A fitted model's guesses for real and hypothetical materials (not calculations)

When the monoclinic tungsten trioxide-structured WO3(−101)–Pt3Sn(111) interface is calculated with ML-r2SCAN+rVV10 with HSE06 band edges, the electron barrier is 0.09 eV.